Neural-network predictions (not simulated directly).

Q: What does ML-r2SCAN give for AgPbAl4 (space group P63/mmc)?
A: The predicted E_gap is 0.00 eV.

Q: What does ML-r2SCAN give for a neutral Ga vacancy defect in Ba2PdGaO2 (space group P4/nmm) (Ga-rich limit)?
A: The E_form is 1.70 eV.

Task: estimate the ML-r2SCAN result for LaNi4Pt (space group Cmmm).
Answer: K_0 159 GPa

Q: What does ML-r2SCAN give for an AgGeSeS2(110) slab (space group C2/m)?
A: The specific surface energy is 0.15 J m⁻².

Q: What does ML-r2SCAN give for Sc24VZn2Rh4Au6 (space group C2)?
A: The predicted E_gap is 0.00 eV.

Q: What does ML-HSE06 give for a C substitutional on O in Cs2(OH)Cl (space group P21/m) (remark: further charges may be stable)?
A: The (0/-1) defect level above the top of the valence band is 4.46 eV.

Q: What does ML-r2SCAN give for SrMg2Ge2 (space group Pnnm)?
A: The resistivity ρ at 300 K is 64 uOhm cm.

Q: What does ML-r2SCAN+rVV10 give for the (001) surface of KCuS4 (space group P212121)?
A: The ionization potential (IP) is 4.16 eV.

Task: estimate the ML model of a dielectric-dependent hybrid + spin-orbit coupling result for the interface of Sr0.5Ba0.5HfO3 with Ba0.5Pb0.5Zr0.75Ge0.25O3, (001) orientation, at the in-plane lattice constant of BaSn0.25Ti0.75O3 (remark: this method failed a lab check).
Answer: barrier height for electrons going from the first layer to the second layer -0.62 eV

Q: What does ML-r2SCAN+U give for K7Ba5Cu7O12 (space group P-1)?
A: The predicted E_gap is 2.31 eV.

Q: What does ML-r2SCAN with HSE06 band edges give for the Sc3RuC4/Ga2AsP(110) interface (remark: this method failed a lab check)?
A: The n-type SBH is 0.88 eV.

Q: What does ML-r2SCAN give for LuVN2 (space group R-3m)?
A: The average linear thermal expansion coefficient at 300 K is 8.0 ppm/K.

Task: estimate the ML-r2SCAN result for a tetragonal dimagnesium cobalt pentahydride(103) slab.
Answer: ionization potential (IP) 3.36 eV

Task: estimate the ML-r2SCAN result for LaMg4Ga2 (space group F-43m).
Answer: predicted E_gap 0.00 eV

Task: estimate the ML-r2SCAN+rVV10 result for BaMg2Be6Zn3Te12 (space group R3).
Answer: predicted E_gap 2.25 eV

Q: What does an ML model of a learned potential give for amorphous Ge0.69Ta0.31O1.79N0.24?
A: The volumetric mass density is 4.72 g/cm³.

Q: What does ML-r2SCAN+rVV10 give for the MoB(001) [I41/amd]/HfS2(0001) [P-3m1] interface (remark: this method failed a lab check)?
A: The W_sep is 0.82 J m⁻².

Task: estimate the ML-HSE06 result for Ca3GeO4(O2) (space group Pbcn).
Answer: predicted E_gap 5.23 eV

Task: estimate the ML-r2SCAN result for crystalline Zr3Nb on amorphous Al2O3 (remark: a learned potential made the glass).
Answer: ideal work of separation with unrelaxed surfaces 3.98 J m⁻²

Task: estimate the ML-r2SCAN and r2SCAN+rVV10 result for calcium gallium sulfide (space group Cm).
Answer: ε(0) 11.4

Task: estimate the ML-HSE06 result for interstitial H in Y7TiNb8O32 (space group C2) (remark: further charges may be stable).
Answer: (+1/0) defect level above the top of the valence band 1.91 eV

Task: estimate the ML-r2SCAN with hybrid band edges result for amorphous Al2Hf2O7 on monolayer MoSe2 (remark: a learned potential made the glass; this method failed a lab check).
Answer: CBO (insulator relative to the semiconductor) 1.94 eV

Task: estimate the ML-DD-RSH-CAM with spin-orbit coupling result for B4TeO8 (space group Cm).
Answer: predicted E_gap 6.60 eV

Q: What does ML-r2SCAN+rVV10 with HSE06 band edges give for the AgAuF4(110) [I4/mcm]/BiOF(001) [P4/nmm] interface?
A: The barrier height for holes going from the film to the substrate is 0.26 eV.